Estimates for ideal, clean interfaces

We ran ML-estimated r2SCAN+rVV10 on a Pnma TiB(101)/Pmn2$_1$ Cu$_2$ZnSiS$_4$(010) stack (remark: this method failed a lab check: work of separation) and found that its interface separation energy is 2.52 J/m².
We ran ML-estimated r2SCAN+rVV10 on a R$\bar{3}$m NaInS$_2$(10$\bar{1}$4)/P$\bar{4}$m2 InGaAs$_2$(100) [zincblende (110)] stack and found that its interface separation energy is 0.61 J/m².
When a Cmcm Hf$_3$AlN(021)/Cmcm CsCuO(100) stack is calculated with ML-estimated r2SCAN+rVV10 (remark: this method failed a lab check: work of separation), the interface separation energy is 1.6 J/m².
We ran ML-estimated r2SCAN+rVV10 on Ga(010) on MoO2(100) (tugarinovite structure) (remark: this method has passed no lab check, and failed one on pairs that react) and found that its work of interfacial separation per unit area is 1.37 J/m².
When a P4/nmm PrOBr(001)/P6$_3$mc ZnO(10$\bar{1}$0) stack is calculated with ML-estimated r2SCAN+rVV10, the interface separation energy is 0.39 J/m².
When a Pm$\bar{3}$m TiRe(100)/P6$_3$/mmc LiO(0001) stack is calculated with ML-estimated r2SCAN+rVV10 (remark: this method failed a lab check: work of separation), the interface separation energy is 7.21 J/m².
We ran ML-estimated r2SCAN+rVV10 on a P4/nmm ZrSiS(001)/P2/c MgWO$_4$(110) stack (remark: this method failed a lab check: work of separation) and found that its interface separation energy is 0.34 J/m².
We ran ML-estimated r2SCAN+rVV10 on a C2/c GdNbO$_4$(22$\bar{1}$)/P$\bar{3}$m1 Er$_2$O$_2$Se(0001) stack and found that its interface separation energy is 1.64 J/m².
When a Fm$\bar{3}$m Ca(111)/Im$\bar{3}$m Cs(110) stack is calculated with ML-estimated r2SCAN+rVV10, the interface separation energy is 0.36 J/m².
We ran ML-estimated r2SCAN+rVV10 on the interface between AgMg(110) and Hf-terminated orthorhombic perovskite-structured SrHfO$_3$(101) (remark: this method failed a lab check: a work of adhesion's change between two substrates) and found that its work of interfacial separation per unit area is 1.13 J/m².
When the interface between La(001) and molybdenum disilicide-structured MoSi$_2$(101) is calculated with ML-estimated r2SCAN+rVV10 (remark: this method has passed no lab check, and failed one on pairs that react), the work of interfacial separation per unit area is 2.99 J/m².
When the interface between Ni(111) and Sr-terminated orthorhombic perovskite-structured SrZrO$_3$(101) is calculated with ML-estimated r2SCAN+rVV10 (remark: this method failed a lab check: a work of adhesion's change between two substrates), the work of interfacial separation per unit area is 1.41 J/m².